Estimates for ideal, clean interfaces

Compound, Functional, Remark, Work of separation [J/m²]
W(100) (Im-3m) with a cubic LaTe(100) overlayer, ML-r2SCAN+rVV10, -, 2.56
cubic K2Te(111) with a tetragonal Pa(110) overlayer, ML-r2SCAN+rVV10, this method failed a lab check: work of separation, 0.74
trigonal Pr2O2S(0001) with a hexagonal PdTe(0001) overlayer, ML-r2SCAN+rVV10, this method failed a lab check: work of separation, 0.98
hexagonal Re(0001) with a cubic NdCd(111) overlayer, ML-r2SCAN+rVV10, -, 3.2
trigonal BaZnO2(01-12) with an orthorhombic PdSe2(001) overlayer, ML-r2SCAN+rVV10, -, 0.79
cubic GaSb(110) with a cubic LiTl(110) overlayer, ML-r2SCAN+rVV10, this method failed a lab check: work of separation, 0.97
Ag(111) on NbSi2(11−21) (C40 structure), ML-r2SCAN+rVV10, "this method has passed no lab check, and failed one on pairs that react", 2.21
I4/mcm Mo5Si3(110) on Pbcm PbO(100), ML-r2SCAN+rVV10, this method failed a lab check: work of separation, 0.91